A fitted model's guesses for possibly hypothetical materials (not simulated directly):

When two-layer ZrNbS₄ is calculated with ML-r2SCAN+rVV10 (remark: this method failed a lab check), the work of separation is 0.328 J/m².
We ran ML-r2SCAN+rVV10 on bilayer AgCSO3F3 (remark: this method failed a lab check) and found that its work of separation is 0.147 J/m².
When two-layer MnTe₂O₈ is calculated with ML-r2SCAN+rVV10 (remark: this method failed a lab check), the work of separation is 0.491 J/m².
When two-layer NbOsS₄ is calculated with ML-r2SCAN+rVV10 (remark: this method failed a lab check), the work of separation is 0.370 J/m².
When bilayer FeCoSe4 is calculated with ML-r2SCAN+rVV10 (remark: this method failed a lab check), the work of separation is 0.567 J/m².
We ran ML-r2SCAN+rVV10 on two-layer WAg₂S₄ (remark: this method failed a lab check) and found that its work of separation is 0.235 J/m².
We ran ML-r2SCAN+rVV10 on two-layer AgSe₂Cl (remark: this method failed a lab check) and found that its work of separation is 0.304 J/m².
We ran ML-r2SCAN+rVV10 on two-layer MoNF₃ (remark: this method failed a lab check) and found that its work of separation is 0.226 J/m².
We ran ML-r2SCAN+rVV10 on bilayer YCI (remark: this method failed a lab check) and found that its work of separation is 0.238 J/m².
When two-layer Rh₂AsSe₂ is calculated with ML-r2SCAN+rVV10 (remark: this method failed a lab check), the work of separation is 0.544 J/m².
We ran ML-r2SCAN+rVV10 on two-layer FeSi₂Sb₂S₂ (remark: this method failed a lab check) and found that its work of separation is 0.366 J/m².
When two-layer HgBi₂Te₄ is calculated with ML-r2SCAN+rVV10 (remark: this method failed a lab check), the work of separation is 0.327 J/m².